# Values estimated by a neural network for real and hypothetical materials (not calculations)

* P2/c NiWO4(010) on Pm-3m NdCd(110): ML-r²SCAN+rVV10 (remark: this method failed a lab check) work per unit area to separate the interface into two free surfaces 2.00 J/m²
* Fm-3m Cu(110) on Pnma TiSi(210), fit 4: ML-r²SCAN+rVV10 (remark: this method failed a lab check) work per unit area to separate the interface into two free surfaces 2.96 J/m²